These calculated values have been blurred a little, so none is exact.

Estimated charge-state transition level (+4/+3) referenced to the VBM for La on Hf's site next to N on O's site in monoclinic HfO2 (P21/c) (remark: La_Hf–N_O(+4) may not be converged; the host may rearrange around La_Hf–N_O(+3); the host may rearrange around La_Hf–N_O(+4)) (approximate r2SCAN): about -0.52 eV.
System: the H(i)–H(i) complex in h-boron nitride (P63/mmc, no. 194); functional: approximate HSE06; charge-state transition level (0/-2) referenced to the VBM: 4.62 eV.
For the C(O)–H(i) complex in monoclinic hafnia, the charge-state transition level (+1/-1) referenced to the VBM expected from approximate HSE06 is about 3.01 eV.
Our approximate PBE0 estimate of the charge-state transition level (+2/0) referenced to the VBM for F on O's site next to O on N's site in Si2N2O (Cmc21) is about 2.82 eV.
The predicted charge-state transition level (+3/+1) referenced to the VBM for a vacancy of C next to interstitial H in 3C-SiC (F-43m) (remark: the atom fills the vacancy), using approximate r2SCAN, is about 0.8 eV.
Based on approximate r2SCAN, the charge-state transition level (-2/-3) referenced to the VBM for the V(Al)–V(O) complex in rhombohedral perovskite LAO is estimated at 3.62 eV.
For the As(Si)–V(Si) complex in α-quartz silicon dioxide (P3221, no. 154) (remark: As_Si–v_Si(-1) has rearranged away from the named sites; the host may rearrange around As_Si–v_Si(-1); As_Si–v_Si(-3) may not be converged), the charge-state transition level (-1/-3) referenced to the VBM expected from approximate PBE0 is 5.7 eV.
According to approximate HSE06, the charge-state transition level (+6/+4) referenced to the VBM for the C(O)–S(O) complex in monoclinic gallium(III) oxide (remark: C_O–S_O(+6) may not be converged; C_O–S_O(+4) may not be converged; the host may rearrange around C_O–S_O(+4); the host may rearrange around C_O–S_O(+6)) equals about 1.19 eV.
Within approximate HSE06, the charge-state transition level (+4/+2) referenced to the VBM for Cl on O's site next to Ta on Zr's site in monoclinic ZrO2 (P21/c) comes to about 0.1 eV.
Going by approximate HSE06, the charge-state transition level (+2/0) referenced to the VBM for the Hf(Ge)–V(O) complex in α-quartz germania should be about 3.0 eV.
As for Si on Hf's site next to W on Hf's site in monoclinic HfO2 (P21/c), the charge-state transition level (-1/-2) referenced to the VBM with approximate HSE06 comes out at about 4.3 eV.
For the charge-state transition level (0/-2) referenced to the VBM of the Al(Hf)–Sc(Hf) complex in o-hafnia (Pca21, no. 29) (remark: the host may rearrange around Al_Hf–Sc_Hf(0)), approximate HSE06 yields about 2.0 eV.
Using approximate PBE0, we find that the charge-state transition level (+1/0) referenced to the VBM for the Mg(Al)–S(N) complex in aluminum nitride is 1.18 eV.
For the charge-state transition level (0/-1) referenced to the VBM for Si on Al's site next to a vacancy of As in zinc-blende AlAs (F-43m) (remark: Si_Al–v_As can rearrange into a lower defect), the approximate HSE06 value is about 1.8 eV.
We consider the La(Hf)–F(i) complex in m-hafnia (remark: the host may rearrange around La_Hf–F_i(+1); a lower state of La_Hf–F_i(+1) may be missing; the host may rearrange around La_Hf–F_i(0)), for which the approximate HSE06 charge-state transition level (+1/0) referenced to the VBM is 0.27 eV.
Going by approximate HSE06, the charge-state transition level (0/-2) referenced to the VBM for Al on Si's site next to Si on N's site in β-Si3N4 (P63/m) should be 3.75 eV.
Our approximate PBE0 estimate of the charge-state transition level (0/-2) referenced to the VBM for the Ca(Hf)–Si(Hf) complex in monoclinic hafnia (remark: the host may rearrange around Ca_Hf–Si_Hf(0)) is 1.83 eV.
